According to ML-r2SCAN+rVV10, C4SSe3Te4 [No. 15] (evaluated at temperature T = 300 K) has a frequency below which heat is carried (90%) of 99 cm-1. At the ML-r2SCAN level, RhTeY [No. 216] (evaluated at temperature T = 300 K) shows a frequency below which heat is carried (90%) of 135 cm-1.